Surrogate-model predictions for known or invented materials.

Compound; Space group; System; Functional; Remark; Transition level above valence band (+1/0) [eV]
TlTaO3; P4mm; Zr on Ta's site; ML-DD-RSH-CAM; further charges may be stable; 0.3